Properties predicted by machine learning for known or invented materials:

Task: estimate the ML-r²SCAN+rVV10 result for Si0.69Ba0.26La0.05O1.715 glass (remark: a learned potential made the glass).
Answer: Young's modulus E 57 GPa

Q: What does ML-DFT (r2SCAN) give for glassy Co43Mo44Zr13 (remark: a learned potential made the glass; the modulus is about 15% above a fully relaxed glass's)?
A: The Young's modulus E is 141 GPa.

Task: estimate the ML-r²SCAN+rVV10 result for HfSrOxNy glass (Hf:Sr = 76:24, O:N = 64:36) (remark: a learned potential made the glass).
Answer: Young's modulus E 119 GPa

Task: estimate the ML-r²SCAN+rVV10 result for As19Si8Sn20Te53 glass (remark: a learned potential made the glass).
Answer: Young's modulus E 22.5 GPa

Task: estimate the ML-r²SCAN+rVV10 result for Ge0.59K0.34Ti0.07O1.49 glass (remark: a learned potential made the glass).
Answer: Young's modulus E 39.2 GPa

Q: What does ML-r²SCAN+rVV10 give for amorphous Se43Ge16Te41 (remark: a learned potential made the glass)?
A: The Young's modulus E is 16.2 GPa.

Q: What does ML-r²SCAN+rVV10 give for Ge54Se18Te28 glass (remark: a learned potential made the glass)?
A: The Young's modulus E is 33.4 GPa.

Task: estimate the ML-r²SCAN+rVV10 result for N23Nb77 glass (ρ = 1.743 g/cm³) (remark: a learned potential made the glass).
Answer: Young's modulus E 141 GPa

Q: What does ML-r²SCAN+rVV10 give for Al12Sb73Te15 glass (remark: a learned potential made the glass)?
A: The Young's modulus E is 33.4 GPa.

Task: estimate the ML-r²SCAN+rVV10 result for amorphous Hf81Ta19 oxynitride with 18% N (remark: a learned potential made the glass).
Answer: Young's modulus E 152 GPa

Q: What does ML-r²SCAN+rVV10 give for amorphous Ga47Bi16As6Si31 (remark: a learned potential made the glass)?
A: The Young's modulus E is 68 GPa.

Task: estimate the ML-r²SCAN+rVV10 result for amorphous Si69Fe31 oxynitride with 36% N (remark: a learned potential made the glass).
Answer: Young's modulus E 120 GPa

Q: What does ML-r²SCAN+rVV10 give for Ge76Sb8Te16 glass (remark: a learned potential made the glass)?
A: The Young's modulus E is 56 GPa.

Q: What does ML-r²SCAN+rVV10 give for Ga8Se49Te43 glass (remark: a learned potential made the glass)?
A: The Young's modulus E is 18.4 GPa.

Q: What does ML-r²SCAN+rVV10 give for Nb0.98Hf0.02O2.49 glass (remark: a learned potential made the glass)?
A: The Young's modulus E is 65 GPa.

Task: estimate the ML-r²SCAN+rVV10 result for Ga0.67In0.2Si0.13O1.565 glass (remark: a learned potential made the glass).
Answer: Young's modulus E 106 GPa